A fitted model's guesses for known or invented materials (not calculations):

MnNiPd2 [P4/mmm] by ML-r²SCAN → shear modulus 69 GPa
β-AlGaO3/β-Al1.5In0.25Ga0.25O3 heterojunction, strained to β-Al0.25In0.5Ga1.25O3 (010) by an ML model of a dielectric-dependent hybrid+SOC (remark: this method failed a lab check) → ΔEv (β-AlGaO3 relative to β-Al1.5In0.25Ga0.25O3) 0.22 eV
CdTe/ZnTe heterojunction, strained to Hg0.625Zn0.375Te (001) by ML-HSE06+SOC (remark: this method failed a lab check) → ΔEc (ZnTe relative to CdTe) 0.48 eV
face-centered cubic nickel, As at infinite dilution by ML-r²SCAN → enthalpy of dissolution of the solute from its elemental form -0.35 eV
In0.25Ga0.75As0.875Sb0.125/GaAs1−xSbx (x = 0.1875) heterojunction, strained to In0.25Ga0.75As (001) by ML-HSE06+SOC (remark: this method failed a lab check) → ΔEc (GaAs0.8125Sb0.1875 relative to In0.25Ga0.75As0.875Sb0.125) 0.19 eV
Pd3Sn(110)/SiC(110) (F-43m) interface by ML-r2SCAN+rVV10 with HSE06 band edges (remark: this method failed a lab check) → Ec − EF at the interface 0.80 eV
(100) thorium oxycarbonate surface [Pmma] by ML-r2SCAN+rVV10 → E_surf 0.72 J/m^2
Ti2Ir4CoIn [R-3m], (11-26) surface by ML-r²SCAN → vacuum work function 4.34 eV